Task: estimate the ML-HSE06 result for Ca vacancy in CaGa4S7 (space group Pmn21) (remark: further charges may be stable).
Answer: transition level above valence band (0/-1) 1.13 eV

Q: What does ML-DD-RSH-CAM give for interstitial O in RbAgO (space group I4/mmm) (remark: further charges may be stable)?
A: The transition level above valence band (0/-1) is 2.82 eV.